Estimated by a model fitted to DFT

Within estimated r2SCAN+rVV10, Pt(001) on TaB(101) (CrB structure) (remark: this method has passed no lab check, and failed one on pairs that react) is found to have a work of separation of 4.85 J/m².

Within estimated r2SCAN+rVV10, tetragonal AgAlS2 (101) grown on defect chalcopyrite ZnAl2Te4 (100) is found to have a work of separation of 0.31 J/m².

Within estimated r2SCAN+rVV10, tetragonal Pt3Ge (211) grown on hexagonal BaAg5 (11-21) is found to have a work of separation of 2.42 J/m².

Within estimated r2SCAN+rVV10, orthorhombic Rb2S3 (010) grown on tetragonal SrWO4 (001) is found to have a work of separation of 0.48 J/m².

tetragonal Ba3TiS5 (001) grown on cubic InP (100) was studied in estimated r2SCAN+rVV10, where its work of separation equals 1.28 J/m².

P6/mmm FeSn(0001) on P63/mmc BaAgSb(10-10) was studied in estimated r2SCAN+rVV10 (remark: this method failed a lab check: work of separation), where its work of separation equals 1.21 J/m².

cubic MgAg (100) grown on orthorhombic BaI2 (100) was studied in estimated r2SCAN+rVV10 (remark: this method failed a lab check: work of separation), where its work of separation equals 0.37 J/m².

La(001) on Pd2Si(11−21) (Fe2P structure) was studied in estimated r2SCAN+rVV10 (remark: this method has passed no lab check, and failed one on pairs that react), where its work of separation equals 2.77 J/m².

Within estimated r2SCAN+rVV10, MoSi2-type TaNi2 (001) grown on cubic VN (100) is found to have a work of separation of 3.09 J/m².

hexagonal YB2 (10-11) grown on tetragonal Ti5Si4 (001) was studied in estimated r2SCAN+rVV10, where its work of separation equals 3.74 J/m².

Within estimated r2SCAN+rVV10, PbFCl-type LaSF (001) grown on cubic BaZrO3 (100) is found to have a work of separation of 1.08 J/m².

Within estimated r2SCAN+rVV10, Ag (001)/WO2 (100) (remark: this method has passed no lab check, and failed one on pairs that react) is found to have a work of separation of 1.15 J/m².

orthorhombic Zr3AlN (021) grown on monoclinic Ta2Te3 (20-1) was studied in estimated r2SCAN+rVV10, where its work of separation equals 1.72 J/m².

hexagonal Cd (10-10) grown on trigonal CaCd2As2 (0001) was studied in estimated r2SCAN+rVV10 (remark: this method failed a lab check: work of separation), where its work of separation equals 0.83 J/m².

Within estimated r2SCAN+rVV10, Im-3m W(100) on P4/nmm ThOSe(001) (remark: this method failed a lab check: work of separation) is found to have a work of separation of 1.78 J/m².

Within estimated r2SCAN+rVV10, tetragonal InGaSb2 (100) [zincblende (110)] grown on cubic CsHgF3 (100) is found to have a work of separation of 1.1 J/m².

Within estimated r2SCAN+rVV10, cubic NaCl (110) grown on cubic BaF2 (111) is found to have a work of separation of 0.39 J/m².

Within estimated r2SCAN+rVV10, cubic LuMg (100) grown on hexagonal Pm (0001) is found to have a work of separation of 2.1 J/m².

Within estimated r2SCAN+rVV10, hexagonal NbSi2 (10-10) grown on tetragonal Ta3B2 (100) is found to have a work of separation of 5.08 J/m².

Within estimated r2SCAN+rVV10, trigonal HfTe2 (0001) grown on hexagonal Zr5Si3 (0001) is found to have a work of separation of 1.58 J/m².

Within estimated r2SCAN+rVV10, hexagonal NdGa2 (0001) grown on hexagonal V2AlC (0001) is found to have a work of separation of 3.63 J/m².

Within estimated r2SCAN+rVV10, orthorhombic CaAg (111) grown on orthorhombic Co2Si (001) is found to have a work of separation of 2.6 J/m².

Within estimated r2SCAN+rVV10, Mg (0001)/Y-terminated YB2 (0001) (remark: this method has passed no lab check, and failed one on pairs that react) is found to have a work of separation of 1.63 J/m².

orthorhombic Pt2Ge3 (201) grown on tetragonal NbP (001) was studied in estimated r2SCAN+rVV10, where its work of separation equals 3.78 J/m².

Ru (0001)/YSi (010) was studied in estimated r2SCAN+rVV10 (remark: this method has passed no lab check, and failed one on pairs that react), where its work of separation equals 3.01 J/m².

orthorhombic Nb5B6 (010) grown on rhombohedral Th3N4 (0001) was studied in estimated r2SCAN+rVV10 (remark: this method failed a lab check: work of separation), where its work of separation equals 3.18 J/m².

Within estimated r2SCAN+rVV10, Cmcm LaRh(010) on Fm-3m PbTe(100) (remark: this method failed a lab check: work of separation) is found to have a work of separation of 1.33 J/m².

Within estimated r2SCAN+rVV10, Cmcm YGe3(010) on Pnma SrNbO3(010) is found to have a work of separation of 2.98 J/m².

Ir (111)/Ta2O5 (100) was studied in estimated r2SCAN+rVV10 (remark: this method failed a lab check: a work of adhesion's change between two substrates), where its work of separation equals 1.11 J/m².

orthorhombic PtGe2 (010) grown on hexagonal YCuO2 (11-20) was studied in estimated r2SCAN+rVV10 (remark: this method failed a lab check: work of separation), where its work of separation equals 1.19 J/m².

Within estimated r2SCAN+rVV10, orthorhombic HfSi (110) grown on antiperovskite K3OI (110) (remark: this method failed a lab check: work of separation) is found to have a work of separation of 1.65 J/m².

fcc Co (110) grown on orthorhombic TlF (001) was studied in estimated r2SCAN+rVV10 (remark: this method failed a lab check: work of separation), where its work of separation equals 1.02 J/m².